Estimated by a model fitted to DFT

tetragonal barium titanate (210) deposited on orthorhombic barium magnesium fluoride (010) by ML-predicted r²SCAN+rVV10 → work of separation (WoS) 0.79 J/m2